At the ML-r2SCAN+rVV10 with HSE06 band edges level, R-3m AgScO2(0001) on Fm-3m K2Te(110) shows a conduction band offset (film relative to the substrate) of 0.6 eV.

According to ML-r2SCAN+rVV10 with HSE06 band edges, CaO(100) with a KN3(100) overlayer has a conduction band offset (film relative to the substrate) of -0.6 eV.

At the ML-r2SCAN+rVV10 with HSE06 band edges level, InSe(0001) [P-6m2] with a Zr3GeO8(001) overlayer shows a conduction band offset (film relative to the substrate) of 1.7 eV.

According to ML-r2SCAN+rVV10 with HSE06 band edges, Si3Ge(210) [diamond structure (310)] with a MgSiN2(010) overlayer, lattice match 2 has a conduction band offset (film relative to the substrate) of 2.1 eV.

At the ML-r2SCAN+rVV10 with HSE06 band edges level, C2/c SrSiO3(10-1) on Fm-3m Na2Te(111) shows a conduction band offset (film relative to the substrate) of 0.5 eV.

At the ML-r2SCAN+rVV10 with HSE06 band edges level, R-3m AgInO2(01-12) on C2/m Gd3BiO3(100) (remark: 4f levels left out) shows a conduction band offset (film relative to the substrate) of -1.6 eV.

At the ML-r2SCAN+rVV10 with HSE06 band edges level, rhombohedral Al2O3(01-12) with a SnS2(0001) overlayer shows a conduction band offset (film relative to the substrate) of -5.2 eV.

At the ML-r2SCAN+rVV10 with HSE06 band edges level, Bi2OS2(001) with a BaTe2(112) overlayer, lattice match 2 shows a conduction band offset (film relative to the substrate) of 1.2 eV.

According to ML-r2SCAN+rVV10 with HSE06 band edges, Si(110) with a KLaS2(0001) overlayer, lattice match 2 has a conduction band offset (film relative to the substrate) of 2.3 eV.

At the ML-r2SCAN+rVV10 with HSE06 band edges level, Fm-3m SrS(100) on I222 Ag2BaSnS4(010) shows a conduction band offset (film relative to the substrate) of 1.6 eV.

At the ML-r2SCAN+rVV10 with HSE06 band edges level, AlN(10-10) with a BaHCl(001) overlayer shows a conduction band offset (film relative to the substrate) of -1.4 eV.

At the ML-r2SCAN+rVV10 with HSE06 band edges level, InP(110) with a SrZnO2(001) overlayer, lattice match 2 shows a conduction band offset (film relative to the substrate) of 0.6 eV.

According to ML-r2SCAN+rVV10 with HSE06 band edges, LiNbO2(0001) with a Sr3As4(110) overlayer has a conduction band offset (film relative to the substrate) of -1.5 eV.

According to ML-r2SCAN+rVV10 with HSE06 band edges, Ge(110) with a BeO(10-10) overlayer has a conduction band offset (film relative to the substrate) of 4.8 eV.

According to ML-r2SCAN+rVV10 with HSE06 band edges, MgPdF6(01-12) with a BaHfN2(001) overlayer has a conduction band offset (film relative to the substrate) of 1.0 eV.

According to ML-r2SCAN+rVV10 with HSE06 band edges, Li2S(110) with a ZnIn2Te4(100) overlayer has a conduction band offset (film relative to the substrate) of -2.5 eV.

According to ML-r2SCAN+rVV10 with HSE06 band edges, HfS3(001) with a Sr3P2O8(01-12) overlayer has a conduction band offset (film relative to the substrate) of 5.0 eV.

At the ML-r2SCAN+rVV10 with HSE06 band edges level, ZrSiO4(100) with a PbTi3O7(101) overlayer shows a conduction band offset (film relative to the substrate) of -1.9 eV.

According to ML-r2SCAN+rVV10 with HSE06 band edges, MoO3(100) with a SrHfO3(010) overlayer has a conduction band offset (film relative to the substrate) of 4.4 eV.

At the ML-r2SCAN+rVV10 with HSE06 band edges level, P2/c YTaO4(010) on P-421m CdS3(100) shows a conduction band offset (film relative to the substrate) of 0.7 eV.

According to ML-r2SCAN+rVV10 with HSE06 band edges, LuNbO4(110) with a KAs(001) overlayer has a conduction band offset (film relative to the substrate) of -0.1 eV.

According to ML-r2SCAN+rVV10 with HSE06 band edges, Li2Te(110) with a Mg2Ge(110) overlayer, lattice match 2 has a conduction band offset (film relative to the substrate) of -0.7 eV.

According to ML-r2SCAN+rVV10 with HSE06 band edges, RbHoSe2(10-14) with a Bi2TeO6(010) overlayer (remark: 4f levels left out) has a conduction band offset (film relative to the substrate) of -1.4 eV.

At the ML-r2SCAN+rVV10 with HSE06 band edges level, ZnGeAs2(110) with a cubic HfO2(111) overlayer shows a conduction band offset (film relative to the substrate) of 1.2 eV.

At the ML-r2SCAN+rVV10 with HSE06 band edges level, AlGaAs2(001) [zincblende (100)] with a NaBr(100) overlayer shows a conduction band offset (film relative to the substrate) of 0.9 eV.

At the ML-r2SCAN+rVV10 with HSE06 band edges level, P-3m1 CaMg2Bi2(0001) on Cmcm InPO4(010) shows a conduction band offset (film relative to the substrate) of 0.0 eV.

According to ML-r2SCAN+rVV10 with HSE06 band edges, InSb(110) with a LaNbO4(22-1) overlayer has a conduction band offset (film relative to the substrate) of 1.6 eV.

At the ML-r2SCAN+rVV10 with HSE06 band edges level, LaYO3(100) with a KO(110) overlayer shows a conduction band offset (film relative to the substrate) of -1.5 eV.

According to ML-r2SCAN+rVV10 with HSE06 band edges, SnSe(010) [Cmcm] with a LuTaO4(010) overlayer, lattice match 2 has a conduction band offset (film relative to the substrate) of 0.9 eV.

According to ML-r2SCAN+rVV10 with HSE06 band edges, cubic ZrO2(110) with a TlBr(110) overlayer has a conduction band offset (film relative to the substrate) of -1.8 eV.

According to ML-r2SCAN+rVV10 with HSE06 band edges, Fm-3m SrF2(110) on P-3m1 CaMg2Sb2(0001) has a conduction band offset (film relative to the substrate) of 1.0 eV.

According to ML-r2SCAN+rVV10 with HSE06 band edges, Cu2ZnSnS4(100) with a hexagonal CdSe(10-10) overlayer has a conduction band offset (film relative to the substrate) of -0.2 eV.